Estimates, from a fitted model

# ML-estimated formation enthalpy [eV/atom]; ML-estimated shear modulus G [GPa]; ML-estimated thermal conductivity [W/mK]; ML-estimated Debye θ [kelvins]
TbBrO: -3.3 29 3.1 239
BaCl2O6: -0.9 11 1.6 234
In3Cu: -0.03 19 50 190
CePt₃ (space group Pm3̄m, No. 221): -0.9 55 5.9 229
TlAg9O5: -0.22 13 0.79 156
RbBi: -0.44 7.0 0.9 111
H₂Zn: 0.04 16 5.0 326
Rb₂NaBiCl₆: -1.7 10 0.51 179
CuNiAs: -0.20 34 15 263
TlAg₂Te₂: -0.16 10 4.9 115
MgCrH₈O₈ (space group P2₁/c, No. 14): -1.4 17 1.8 427
Tl₇Ag₃Pt₃S₁₁: -0.30 13 0.72 149
Dy6Bi4Te3O12: -2.5 39 1.6 256
Zn₃Bi₂: -0.02 15 1.8 158
Tb₂ZnNi₂: -0.44 32 18 257
FeClF (space group Pnma, No. 62): -1.8 21 2.6 291
MgZnAs₂O₇: -1.9 45 3.9 446
NbH (space group P4₂/mmc, No. 131): -0.23 67 46 433
BrCsF₂O₂: -1.2 6.6 0.61 155
Nd₆WO₁₂: -3.5 62 1.9 387
Na0.1Tl1.9Te: -0.31 11 0.47 106
CrSr₅O₈: -2.9 44 2.0 382
NBr: 0.23 4.3 2.0 117
CuRh₂: 0.04 90 61 408